Surrogate-model predictions

surrogate r²SCAN+rVV10 gives α-Al(100) with a tetragonal Ta₂B(001) overlayer a W_sep of 3.96 J m⁻². surrogate r²SCAN+rVV10 gives I4/mcm CuAl2(211) on Fm-3m Pt(111) a W_sep of 4.58 J m⁻². surrogate r²SCAN+rVV10 predicts that Pm-3m YZn(111) on P6222 NbSi2(0001) has a W_sep of 3.17 J m⁻². surrogate r²SCAN+rVV10 gives hexagonal Ho(101̄1) with a cubic Nb₃Ge(111) overlayer a W_sep of 3.23 J m⁻². surrogate r²SCAN+rVV10 gives hexagonal SrAgP(101̄2) with an orthorhombic Cu₃Sn(001) overlayer (remark: this method failed a lab check: work of separation) a W_sep of 1.42 J m⁻². surrogate r²SCAN+rVV10 gives hexagonal Pd₂Ge(101̄0) with a B2 TiTc(100) overlayer a W_sep of 3.94 J m⁻². surrogate r²SCAN+rVV10 predicts that tetragonal SrNb₄O₆(001) with a β′-NbRu(111) overlayer has a W_sep of 2.55 J m⁻². surrogate r²SCAN+rVV10 predicts that P6/mmm YSi2(10-10) on P-3m1 Pr2O2S(01-11) (remark: this method failed a lab check: work of separation) has a W_sep of 0.76 J m⁻². surrogate r²SCAN+rVV10 predicts that cubic Na₂S(110) with an orthorhombic AlGaN₂(010) [wurtzite (10-10)] overlayer has a W_sep of 0.88 J m⁻². surrogate r²SCAN+rVV10 gives hexagonal Be(0001) with a rock-salt HgPo(110) overlayer a W_sep of 1.08 J m⁻². surrogate r²SCAN+rVV10 gives Pmn21 Cu2HgSiSe4(010) on P4/nmm SrTiN2(001) a W_sep of 0.63 J m⁻². surrogate r²SCAN+rVV10 gives R-3m As(0001) on Im-3m Mo(110) a W_sep of 2.1 J m⁻². surrogate r²SCAN+rVV10 predicts that cubic LaH₂(111) with a hcp Os(0001) overlayer has a W_sep of 2.91 J m⁻². surrogate r²SCAN+rVV10 gives tetragonal Cu₂CdSiTe₄(001) with a tetragonal InGaSb₂(100) [zincblende (110)] overlayer a W_sep of 0.42 J m⁻². surrogate r²SCAN+rVV10 gives tetragonal PtS(101) with a tetragonal ZrO₂(100) overlayer a W_sep of 0.76 J m⁻². surrogate r²SCAN+rVV10 gives cubic CoSi₂(110) with a cementite-type Cr₃C(001) overlayer a W_sep of 4.88 J m⁻².